Estimated by a model fitted to DFT

surrogate HSE06 predicts that substitutional I on the Te sublattice diffusing with a Te vacancy in the -1 charge state in ZnTe in F-43m (zinc-blende) has a migration energy of 2.27 eV.
surrogate HSE06 gives the Lu_Si–V_Si complex [+3] in SiC in P63mc (4H) a hopping barrier for long-range diffusion of 5.02 eV.
ML-predicted r2SCAN predicts that migration of interstitial Au in BN in F-43m (zinc-blende, charge 0) has a migration barrier of 1.19 eV.
ML-predicted HSE06 predicts that F_O–V_O pair with charge +1 in BeO in P63mc (wurtzite) has a migration barrier of 4.74 eV.
estimated r2SCAN gives Br on As moving with a neighbouring V_As [-1] in zinc-blende GaAs a kinetic barrier to long-range diffusion of 2.79 eV.
ML-predicted r2SCAN predicts that Te_N–V_N pair carrying total charge +4 in wurtzite GaN has a rate-limiting migration barrier of 3.32 eV.
surrogate HSE06 predicts that O-site F with an adjacent O vacancy carrying total charge +3 in TiO2 in P42/mnm (rutile) has a migration enthalpy of 1.13 eV.
ML-HSE06 gives In_Hf–V_Hf pair with charge -5 in HfO2 in P21/c (monoclinic) a long-range migration barrier of 2.37 eV.